Learned estimates of DFT results for materials that may not exist

Calculations on a neutral Ca vacancy in Ca2N2S (space group C2/c) (Ca-rich) with ML-r²SCAN yield a defect formation energy of 3.98 eV.